Machine-learning estimates, not calculations

Calculations on a LaOF (001) (P4/nmm)/BaH₂ (100) (Pnma) junction with ML-r²SCAN+rVV10 yield an ideal work of separation (W_sep) of 1.16 J/m^2. With ML-r²SCAN+rVV10, we obtain for a Hf (101̄0) (P6₃/mmc)/NbN (101̄0) (P6̄m2) junction an ideal work of separation (W_sep) of 3.84 J/m^2. With ML-r²SCAN+rVV10, we obtain for a WSi₂ (001) (I4/mmm)/Ni₃Sn₄ (001) (C2/m) junction an ideal work of separation (W_sep) of 2.45 J/m^2. Calculations on a Co₂B (211) (I4/mcm)/As₂Te₃ (201) (C2/m) junction with ML-r²SCAN+rVV10 (remark: this method failed a lab check: work of separation) yield an ideal work of separation (W_sep) of 2.05 J/m^2. With ML-r²SCAN+rVV10, we obtain for Sr (001) on YF₃ (001) (β-YF3 type) (remark: this method failed a lab check: a work of adhesion's change between two substrates) a separation work of 0.77 J/m^2. Calculations on a LaRh (010) (Cmcm)/Bi₂O₂Se (103) (I4/mmm) junction with ML-r²SCAN+rVV10 (remark: this method failed a lab check: work of separation) yield an ideal work of separation (W_sep) of 1.84 J/m^2. Calculations on Pmn21 Cu2HgSiSe4(010) on I4/mmm Cs2HgO2(101) with ML-r²SCAN+rVV10 yield an ideal work of separation (W_sep) of 0.25 J/m^2. With ML-r²SCAN+rVV10, we obtain for a CdO (100) (Fm3̄m)/LaCuO₂ (011̄2) (R3̄m) junction an ideal work of separation (W_sep) of 0.97 J/m^2. Calculations on a FePd (001) (P4/mmm)/Cu₃NbSe₄ (100) (P4̄3m) junction with ML-r²SCAN+rVV10 (remark: this method failed a lab check: work of separation) yield an ideal work of separation (W_sep) of 2.09 J/m^2. With ML-r²SCAN+rVV10, we obtain for a Bi (0001) (R3̄m)/TaRu (101) (P4/mmm) junction an ideal work of separation (W_sep) of 1.75 J/m^2. Calculations on an Ag₂F (101̄0) (P3̄m1)/CuI (100) (F4̄3m) junction with ML-r²SCAN+rVV10 (remark: this method failed a lab check: work of separation) yield an ideal work of separation (W_sep) of 0.72 J/m^2. With ML-r²SCAN+rVV10, we obtain for an YPt₃ (100) (Pm3̄m)/NbAs (001) (I4₁md) junction an ideal work of separation (W_sep) of 4.84 J/m^2. With ML-r²SCAN+rVV10, we obtain for a LaRu₂ (100) (Fd3̄m)/ZrTe₃ (001) (P2₁/m) junction an ideal work of separation (W_sep) of 1.78 J/m^2. With ML-r²SCAN+rVV10, we obtain for a Zr₃Al₃C₅ (0001) (P6₃/mmc)/Bi₂O₂Te (112) (I4/mmm) junction (remark: this method failed a lab check: work of separation) an ideal work of separation (W_sep) of 1.75 J/m^2. With ML-r²SCAN+rVV10, we obtain for a HfSe₃ (001) (P2₁/m)/Rb₃AuO (110) (Pm3̄m) junction an ideal work of separation (W_sep) of 0.4 J/m^2. With ML-r²SCAN+rVV10, we obtain for a CoGa₃ (111) (P4₂/mnm)/MgB₄ (100) (Pnma) junction (remark: this method failed a lab check: work of separation) an ideal work of separation (W_sep) of 1.61 J/m^2.